All values below are estimates from a machine-learned model of what the named method would give, not calculations or measurements. Some random noise has been added.

Our estimated HSE06 estimate of the defect-defect binding energy for the 1NN complex of the N_O substitutional defect with one W atom in an interstitial position in α-Al2O3 (remark: all defects neutral) is 5.8 eV.
The value we adopt for the estimated HSE06 binding energy of one Li atom in an interstitial position with a single C atom replacing Ge as its nearest neighbour in quartz-type GeO2 (remark: all defects neutral) is 1.6 eV.
The binding energy (cost of moving the two defects far apart, all species neutral) that estimated HSE06 assigns to a defect pair in BeO (P63mc) with one C atom in place of a host O atom next to the Ga-on-Be substitution is 5.0 eV.
The neutral complex binding energy obtained with estimated HSE06 for a single P atom replacing O and the As-on-O substitution on neighbouring sites in wurtzite BeO is 2.7 eV.
Our estimated HSE06 estimate of the pairwise binding energy for a pair of adjacent defects in rutile TiO2 comprising one Se atom in place of a host O atom and an extra B atom between lattice sites (remark: all defects neutral) is about -0.5 eV.
Estimated HSE06 predicts the defect binding energy (pair and separate parts all uncharged, positive means bound) for Ti substituting for B in the first coordination shell of a single Se atom replacing As in zinc-blende BAs to be 0.5 eV.
We consider the nearest-neighbour pair of the Fe_i defect and one Zr atom in an interstitial position in wurtzite BeO, for which the estimated HSE06 pair binding energy (energy of the isolated neutral defects minus that of the neutral pair) is 0.1 eV.
The entry for the nearest-neighbour configuration of substitutional Br and a single Ti interstitial in C (Fd-3m) records the estimated HSE06 pair binding energy (neutral charge states, negative if unbound) as 2.7 eV.
The entry for the first-neighbour pair formed by S occupying one N site and the Mo_i defect in BN (P63/mmc) (remark: all defects neutral) records the estimated HSE06 defect-defect binding energy as 1.1 eV.
We consider substitutional Mg on the Be site with Si occupying one O site as its nearest neighbour in wurtzite BeO, for which the estimated HSE06 pair dissociation energy (energy needed to split the neutral pair into isolated neutral defects) is -0.46 eV.
Our estimated HSE06 estimate of the neutral-pair binding energy (positive when the pair is more stable than its separate neutral parts) for a single Bi atom replacing La and substitutional Ag on the La site side by side in hexagonal La2O3 is 3.3 eV.
The value we adopt for the estimated HSE06 neutral-pair binding energy (positive when the pair is more stable than its separate neutral parts) of a single Na interstitial adjacent to a single Na atom replacing Y in bixbyite Y2O3 is 5.71 eV.
For the nearest-neighbour pair of a single As atom replacing O and a vacancy on the O sublattice in monoclinic HfO2, the neutral-state binding energy expected from estimated HSE06 is about 3.8 eV.
Question: For the nearest-neighbour pair of an extra C atom between lattice sites and a single Ta interstitial in zinc-blende GaAs, what is the pair stabilization energy (energy saved by combining two neutral defects into a neutral complex) in estimated HSE06? Answer: 2.81 eV.
Question: For the nearest-neighbour configuration of the Si_O substitutional defect and interstitial Cl in SnO, what is the defect-pair binding energy (all species neutral, positive for attraction) in estimated HSE06? Answer: about -0.36 eV.
Result for a pair of adjacent defects in monoclinic HfO2 comprising the P-on-O substitution and the Be-on-Hf substitution, estimated HSE06 level, pair dissociation energy (energy needed to split the neutral pair into isolated neutral defects): 3.7 eV.
